Values estimated by a neural network for materials that may not exist (not first-principles results)

ML-r²SCAN run on Tl₂Ca₂O₅ (thallium calcium oxide) (C2/m, No. 12), (2 0 -1) surface finished: surface energy γ = 0.7 J/m^2
ML-r²SCAN run on Ba₂₃HgSb₈(BO₃)₈ (P-6m2, No. 187), (10-11) surface finished: surface energy γ = 0.7 J/m^2
ML-GGA-PBEsol run on calcium titanium trioxide (I4/mcm, No. 140), (1 0 0) surface finished: surface energy γ = 1.2 J/m^2
ML-r²SCAN run on Hf₄GaO (hafnium gallium oxide) (Cmcm, No. 63), (0 1 0) surface finished: surface energy γ = 1.8 J/m^2